# Estimates from a network trained on simulations (not first-principles results)

When monoclinic Au3Rh2Pd2Al3Y6 (Cm, no. 8) is calculated with ML-DFT-r2SCAN, the highest plasma frequency is 4.2 eV. We ran ML-DFT-r2SCAN on orthorhombic FeLiK2O3 (Cmme, no. 67) (at 300 K) and found that its median speed (heat carriers) is 2.7 km/s. When Co4Ir (I4/m) is calculated with ML-DFT-r2SCAN, the elastic constant (C66) is 106 GPa. When rhodium replacing aluminum in monoclinic strontium dialuminate (C2/c, no. 15) is calculated with ML-r2SCAN with HSE06 band edges (remark: further charges may be stable), the transition level below conduction band (0/-1) is 1.8 eV.